SrCaPdO3 (C2/m, no. 12)
functional: ML-r2SCAN
Eb (hole polaron): 209 meV

Li2Nb4O11 (R-3c, no. 167)
functional: ML-r2SCAN
Eb (hole polaron): 345 meV